orthorhombic Ti3VGa4 (No. 31)
functional: ML-r2SCAN meta-GGA
reflectance (450 nm): 49 %

Mo4O (Pmmm)
functional: ML-r2SCAN meta-GGA
reflectance (450 nm): 58 %

tetragonal SmTi4Ga8 (No. 139)
functional: ML-r2SCAN meta-GGA
reflectance (450 nm): 49 %

orthorhombic MgPt3Co4 (No. 47)
functional: ML-r2SCAN meta-GGA
reflectance (450 nm): 60 %

rhombohedral BaLa2Pt9 (No. 166)
functional: ML-r2SCAN meta-GGA
reflectance (450 nm): 52 %

cubic Y3Mg2AlSn4 (No. 200)
functional: ML-r2SCAN meta-GGA
reflectance (450 nm): 55 %

monoclinic Y3Pd24Rh16Au10C2 (No. 10)
functional: ML-r2SCAN meta-GGA
reflectance (450 nm): 58 %

tetragonal Ta9Mo19PdW15 (No. 139)
functional: ML-r2SCAN meta-GGA
reflectance (450 nm): 55 %

tetragonal Sc4PdIn3 (No. 123)
functional: ML-r2SCAN meta-GGA
reflectance (450 nm): 46 %

hexagonal TaTi3Ru8 (No. 194)
functional: ML-r2SCAN meta-GGA
reflectance (450 nm): 64 %

orthorhombic Ca4In2Si8Ge2Ru7 (No. 47)
functional: ML-r2SCAN meta-GGA
reflectance (450 nm): 44 %

orthorhombic Hf8IrPdPt2 (No. 24)
functional: ML-r2SCAN meta-GGA
reflectance (450 nm): 50 %

VMn2Rh3 (Pmmm)
functional: ML-r2SCAN meta-GGA
reflectance (450 nm): 61 %

orthorhombic Mg6Pd5Zn (No. 71)
functional: ML-r2SCAN meta-GGA
reflectance (450 nm): 58 %

cubic Y3Mg3P (No. 227)
functional: ML-r2SCAN meta-GGA
reflectance (450 nm): 48 %

hexagonal Ti4AlC2Sb (No. 187)
functional: ML-r2SCAN meta-GGA
reflectance (450 nm): 42 %

cubic ordered Hf0.5Ti0.5W2 (No. 216)
functional: ML-r2SCAN meta-GGA
reflectance (450 nm): 59 %

rhombohedral Ho6Ta6Al9O4 (No. 160)
functional: ML-r²SCAN+rVV10
reflectance (450 nm): 51 %

TiNiSAu (Pmmm)
functional: ML-r2SCAN meta-GGA
reflectance (450 nm): 49 %

orthorhombic Ca3Mg2Co9 (No. 71)
functional: ML-r2SCAN meta-GGA
reflectance (450 nm): 55 %

tetragonal CaMgSn5 (No. 123)
functional: ML-r2SCAN meta-GGA
reflectance (450 nm): 72 %

La4GeAsRu6 (P-62m)
functional: ML-r2SCAN meta-GGA
reflectance (450 nm): 52 %

orthorhombic MnIrCr2O8 (No. 65)
functional: ML-r²SCAN+U
reflectance (450 nm): 24 %

tetragonal Y7Ga2PSe5 (No. 129)
functional: ML-r2SCAN meta-GGA
reflectance (450 nm): 28 %